Estimates from a network trained on simulations for possibly hypothetical materials (not first-principles results):

We ran ML-r²SCAN with HSE06 band edges on phosphorus on the oxygen site (PO) in monocalcium silicate [P2<sub>1</sub>/c] (in the growth that favours it most) (remark: further charges may be stable) and found that its formation energy with the Fermi level at midgap is 3.1 eV.

When amorphous Ti<sub>0.48</sub>Si<sub>0.43</sub>La<sub>0.09</sub>O<sub>1.729</sub>N<sub>0.15</sub> is calculated with an ML model of a learned potential, the density ρ is 3.6 g/cm^3.

We ran ML-HSE06 with spin–orbit coupling on the Si<sub>0.96875</sub>Sn<sub>0.03125</sub>–Si<sub>0.6875</sub>Ge<sub>0.3125</sub> heterointerface, coherently strained to (110)-oriented Ge (remark: this method failed a lab check) and found that its conduction band step from the first layer to the second layer is 0.1 eV.

We ran ML-r2SCAN meta-GGA on Sc<sub>4</sub>AgAl<sub>12</sub> [Im-3m] and found that its predicted electronic band gap is 0.0 eV.

We ran ML-r2SCAN meta-GGA on a neutral Ge vacancy in Y5InGe2 [I4/mcm] (Ge-rich) and found that its E<sub>form</sub> is 3.3 eV.

We ran ML-RPBE on the (110) surface of Cr2NbGa [Fm-3m] and found that its S adsorption energy (RPBE) is -2.8 eV.

We ran ML-r²SCAN+U+rVV10 and HSE06 on Ni<sub>3</sub>(VO<sub>4</sub>)<sub>2</sub>·8H<sub>2</sub>O [C2/m] and found that its ε<sub>inf</sub> is 3.0.

When ordered Rb<sub>0.4</sub>Li<sub>0.6</sub>Br [C2/m] is calculated with ML-r²SCAN+rVV10, the predicted electronic band gap is 5.0 eV.